Surrogate-model predictions

When Au(110) on Ca2PI(10-14) is calculated with surrogate r²SCAN+rVV10 (remark: this method failed a lab check: work of separation), the interfacial work of separation is 1.5 J/m².

We ran surrogate r²SCAN+rVV10 on the Bi(0001)/YB-terminated YB2(11−21) interface (remark: this method has passed no lab check, and failed one on pairs that react) and found that its interfacial work of separation is 1 J/m².

We ran surrogate r²SCAN+rVV10 on P-3m1 PtSe2(0001) on P6/mmm BaAg5(11-21) and found that its interfacial work of separation is 0.9 J/m².

We ran surrogate r²SCAN+rVV10 on Pa-3 PtP2(100) on R-3m Ba2NF(10-14) and found that its interfacial work of separation is 2.1 J/m².

When HfMo2(100) on BaO2(001) is calculated with surrogate r²SCAN+rVV10 (remark: this method failed a lab check: work of separation), the interfacial work of separation is 5.2 J/m².

We ran surrogate r²SCAN+rVV10 on the Pt(001)/CaF2(111) interface (remark: this method failed a lab check: a work of adhesion's change between two substrates) and found that its interfacial work of separation is 0.5 J/m².

When MoC(10-10) on monoclinic ZrO2(111) is calculated with surrogate r²SCAN+rVV10 (remark: this method failed a lab check: work of separation), the interfacial work of separation is 1.1 J/m².

When monoclinic MoO2(010) on Ti2O3(01-12) is calculated with surrogate r²SCAN+rVV10, the interfacial work of separation is 1.9 J/m².

When P63/mmc Be(0001) on Pnma Nb2C(100) is calculated with surrogate r²SCAN+rVV10, the interfacial work of separation is 3.7 J/m².

We ran surrogate r²SCAN+rVV10 on TbTe(100) on hexagonal CdS(10-10) (remark: this method failed a lab check: work of separation) and found that its interfacial work of separation is 0.8 J/m².

We ran surrogate r²SCAN+rVV10 on Nb2GaC(10-10) on TmNiSb(110) (remark: this method failed a lab check: work of separation) and found that its interfacial work of separation is 1.9 J/m².

When V3Sb(100) on Au(110) is calculated with surrogate r²SCAN+rVV10, the interfacial work of separation is 3.1 J/m².

We ran surrogate r²SCAN+rVV10 on FePt(100) on Pd4Se(100) and found that its interfacial work of separation is 3.6 J/m².

We ran surrogate r²SCAN+rVV10 on cubic C(111) on B(10-11) and found that its interfacial work of separation is 5.4 J/m².

We ran surrogate r²SCAN+rVV10 on P63/mmc Zr(10-11) on P-62m Pt2Ge(11-21) and found that its interfacial work of separation is 4.5 J/m².

We ran surrogate r²SCAN+rVV10 on BaZnO2(01-12) on orthorhombic SrZrO3(010) and found that its interfacial work of separation is 1.9 J/m².

When Na2HgO2(001) on KAs(001) is calculated with surrogate r²SCAN+rVV10, the interfacial work of separation is 0.4 J/m².

When HfMo2(111) on Mo2C(010) is calculated with surrogate r²SCAN+rVV10, the interfacial work of separation is 5.4 J/m².

When PtTe(0001) on YZn(110) is calculated with surrogate r²SCAN+rVV10, the interfacial work of separation is 1.9 J/m².

When TiO2(110) [P42/mnm] on BaZrO3(110) is calculated with surrogate r²SCAN+rVV10, the interfacial work of separation is 1 J/m².

We ran surrogate r²SCAN+rVV10 on Al(100) on Na2O(110) (remark: this method failed a lab check: work of separation) and found that its interfacial work of separation is 1.5 J/m².

We ran surrogate r²SCAN+rVV10 on Pd5B2(100) on AgScO2(0001) (remark: this method failed a lab check: work of separation) and found that its interfacial work of separation is 2.4 J/m².

When MoSi2(001) on CdF2(110) is calculated with surrogate r²SCAN+rVV10 (remark: this method failed a lab check: work of separation), the interfacial work of separation is 1.7 J/m².

We ran surrogate r²SCAN+rVV10 on the Zr(0001)/anatase-structured TiO2(101) interface (remark: this method failed a lab check: a work of adhesion's change between two substrates) and found that its interfacial work of separation is 2.7 J/m².

When Ti2GaN(0001) on ThIr5(0001) is calculated with surrogate r²SCAN+rVV10, the interfacial work of separation is 6.7 J/m².

When TaGe2(10-10) on ZrTe(11-20) is calculated with surrogate r²SCAN+rVV10, the interfacial work of separation is 2.1 J/m².

We ran surrogate r²SCAN+rVV10 on cubic La(100) on Sr2TiO4(001) (remark: this method failed a lab check: work of separation) and found that its interfacial work of separation is 1.6 J/m².

When TaB2(0001) on Pt3Si(11-1) is calculated with surrogate r²SCAN+rVV10, the interfacial work of separation is 5.1 J/m².

When P3121 Se(10-10) on Cmcm DyCl3(001) is calculated with surrogate r²SCAN+rVV10, the interfacial work of separation is 0.1 J/m².

When Pt3Si(110) on LaRhO3(110) is calculated with surrogate r²SCAN+rVV10 (remark: this method failed a lab check: work of separation), the interfacial work of separation is 2.7 J/m².

When Pm-3m TaIr3(110) on Fd-3m LaRh2(110) is calculated with surrogate r²SCAN+rVV10, the interfacial work of separation is 5.1 J/m².

When V(100) on Sr3P4(010) is calculated with surrogate r²SCAN+rVV10 (remark: this method failed a lab check: work of separation), the interfacial work of separation is 2.6 J/m².